Estimates for ideal, clean interfaces

Fm-3m MgO(100) on P2/c ZnWO4(010) by estimated r²SCAN+rVV10 → interfacial work of separation 0.61 J/m2
P4/mmm SrNb4O6(001) on P42/m PdS(001) by estimated r²SCAN+rVV10 (remark: this method failed a lab check: work of separation) → interfacial work of separation 1.83 J/m2
Pm-3m TmTl(110) on Fm-3m LiI(110) by estimated r²SCAN+rVV10 (remark: this method failed a lab check: work of separation) → interfacial work of separation 0.63 J/m2
P213 PdGa(111) on Im-3m Fe(110) by estimated r²SCAN+rVV10 → interfacial work of separation 3.26 J/m2
cubic YZn(100) grown on hexagonal Ti2GaC(0001) by estimated r²SCAN+rVV10 → interfacial work of separation 3.54 J/m2
rhombohedral MgB9N(0001) grown on orthorhombic Si2N2O(110) by estimated r²SCAN+rVV10 → interfacial work of separation 2.46 J/m2
tetragonal CoSn2(101) grown on tetragonal LaOCl(001) by estimated r²SCAN+rVV10 (remark: this method failed a lab check: work of separation) → interfacial work of separation 0.24 J/m2
I4/mmm Sr4As2O(001) on P2/c ZnWO4(010) by estimated r²SCAN+rVV10 → interfacial work of separation 1.26 J/m2
B2 YAg(110) grown on cubic SrF2(111) by estimated r²SCAN+rVV10 (remark: this method failed a lab check: work of separation) → interfacial work of separation 0.88 J/m2
orthorhombic RuB2(001) grown on trigonal Ti2O(10-10) by estimated r²SCAN+rVV10 → interfacial work of separation 6.39 J/m2
cubic VN(100) grown on ZrSi2-type HfGe2(010) by estimated r²SCAN+rVV10 → interfacial work of separation 2.17 J/m2
Sn(100) on GeO2(101) (rutile structure) by estimated r²SCAN+rVV10 (remark: this method failed a lab check: a work of adhesion's change between two substrates) → interfacial work of separation 0.95 J/m2
Ba(110) on Al-ended Ti3AlC2(0001) (312 MAX structure) by estimated r²SCAN+rVV10 (remark: this method has passed no lab check, and failed one on pairs that react) → interfacial work of separation 1.6 J/m2
Re(0001) on a GeO2(0001) (quartz structure) substrate by estimated r²SCAN+rVV10 (remark: this method failed a lab check: a work of adhesion's change between two substrates) → interfacial work of separation 0.67 J/m2
Cu(111) on a ZnO(11−20) (wurtzite structure) substrate by estimated r²SCAN+rVV10 (remark: this method failed a lab check: a work of adhesion's change between two substrates) → interfacial work of separation 1.41 J/m2
hexagonal MoTe2(0001) grown on brownmillerite Ba2In2O5(100) by estimated r²SCAN+rVV10 → interfacial work of separation 0.44 J/m2
tetragonal MoSi2(110) grown on bcc Mo(110) by estimated r²SCAN+rVV10 → interfacial work of separation 4.9 J/m2
rhombohedral Bi4Se3(0001) grown on hexagonal WSe2(0001) by estimated r²SCAN+rVV10 (remark: this method failed a lab check: work of separation) → interfacial work of separation 0.33 J/m2
orthorhombic Si2N2O(100) grown on hexagonal AlN(11-20) by estimated r²SCAN+rVV10 → interfacial work of separation 2.74 J/m2
CsCl-type SmRh(110) grown on cubic CuI(110) by estimated r²SCAN+rVV10 (remark: this method failed a lab check: work of separation) → interfacial work of separation 1.4 J/m2
rhombohedral RbDyO2(0001) grown on orthorhombic LaYO3(001) by estimated r²SCAN+rVV10 → interfacial work of separation 0.29 J/m2
C15 ScNi2(110) grown on orthorhombic Ag2GeO3(001) by estimated r²SCAN+rVV10 (remark: this method failed a lab check: work of separation) → interfacial work of separation 3.91 J/m2
Pm-3m HoRh(100) on Pm-3m NbO(100) by estimated r²SCAN+rVV10 → interfacial work of separation 4.17 J/m2
rosiaite-type PbSb2O6(11-20) grown on antifluorite Be2C(111) by estimated r²SCAN+rVV10 → interfacial work of separation 1.83 J/m2
body-centered tetragonal In(001) grown on monoclinic Y2Si2O7(110) by estimated r²SCAN+rVV10 (remark: this method failed a lab check: work of separation) → interfacial work of separation 0.54 J/m2
I4/mcm W5Si3(110) on P4/mmm TiAl(101) by estimated r²SCAN+rVV10 → interfacial work of separation 4.08 J/m2
tetragonal V3B2(100) grown on tetragonal ZrSiSe(001) by estimated r²SCAN+rVV10 → interfacial work of separation 1.78 J/m2
Ir(001) on a TaN(11−20) (ε-TaN structure) substrate by estimated r²SCAN+rVV10 (remark: this method has passed no lab check, and failed one on pairs that react) → interfacial work of separation 2.95 J/m2
Sr(111) on BaO-ended BaTiO3(001) (cubic perovskite structure) by estimated r²SCAN+rVV10 (remark: this method failed a lab check: a work of adhesion's change between two substrates) → interfacial work of separation 0.44 J/m2
L12 NbRh3(110) grown on tetragonal MnIr(112) by estimated r²SCAN+rVV10 → interfacial work of separation 5.7 J/m2
cubic CoAl(110) grown on hexagonal Hf5Al3N(10-10) by estimated r²SCAN+rVV10 → interfacial work of separation 3.73 J/m2
orthorhombic PtGe(101) grown on tetragonal CuInSe2(110) by estimated r²SCAN+rVV10 (remark: this method failed a lab check: work of separation) → interfacial work of separation 1.18 J/m2